# Output of a DFT surrogate for materials that may not exist (not simulated directly)

ML-hybrid DFT (HSE06) run on As3SbS6 (10-2) [#11], from the bulk band edges finished: VBM depth below vacuum = 5.62 eV
ML-r2SCAN+rVV10 with HSE06 band edges run on As [P-1], Se on As's site, in the growth that favours it most (remark: further charges may be stable) finished: formation energy (EF = Eg/2) = 0.89 eV
ML-DFT (r2SCAN) run on Mg2Ni5Bi [#55] finished: plasma frequency = 3.02 eV
ML-DFT (r2SCAN) run on NbPd9Zn2 [P4/mmm], Zn and Pd on each other's sites, charge: 0 finished: swap energy ΔE_swap for two nearby atoms = 0.28 eV